# Learned estimates of DFT results (not first-principles results)

Calculations on an In0.3125Al0.6875P/MgS0.5625Te0.4375 heterostructure, coherently strained to (001)-oriented AlAs0.875Sb0.125 with ML-HSE06 + SOC (remark: this method failed a lab check) yield a valence-band offset (In0.3125Al0.6875P minus MgS0.5625Te0.4375) of 0.1 eV.
Calculations on orthorhombic V2FeTi (space group Ama2) with ML-r²SCAN yield a bulk modulus B0 of 139 GPa.
With ML-r²SCAN, we obtain for triclinic Ba3Be4P6 (space group P-1) an electronic part of the relative permittivity at the r²SCAN level of 9.
Calculations on Pb(111) on CaTiO3(001) (orthorhombic perovskite structure) with ML-r2SCAN+rVV10 (remark: this method failed a lab check) yield a work of separation of 0.5 J/m².
With an ML model of the study of adsorption in HSE06+D4 (starting from r2SCAN's structures), we obtain for the (001) surface of Ba2Sr4S9 (space group C2/m) an adsorption energy ΔE_S calculated with HSE06+D4 of 0.0 eV.
Calculations on interstitial Se in rhombohedral CdAl2Se4 (space group R-3m) with ML-r2SCAN+rVV10 with HSE06 band edges (remark: further charges may be stable) yield a (0/−) level relative to the valence band maximum of 1.0 eV.
With ML-HSE, we obtain for the columbite CoNb2O6(0 1 0) surface (from the bulk band edges) an IP of 8.0 eV.
With ML-RPBE, we obtain for the tetragonal Zn4Rh5Al4(3 1 2) surface (space group I4/m) a ΔE_H (RPBE) of -0.3 eV.
With ML-r2SCAN+rVV10, we obtain for tetragonal OsAl3 (space group P42/mnm) (temperature: 300) a mean κ_lat at room temperature with no phonon–isotope scattering (r2SCAN phonon BTE) of 9 W/m·K.
With ML-r²SCAN, we obtain for tetragonal MgMn2Ga2 (space group P4/mbm) a plasma energy of 3.5 eV.
Calculations on Mg3AlCu15Pd5Au3 (space group C2/m) with ML-r²SCAN yield a shear modulus of 47 GPa.
With ML-TASK, we obtain for hexagonal Cs3Ba4(CO3)3F5 (space group P63mc) an estimated band gap Eg of 6.8 eV.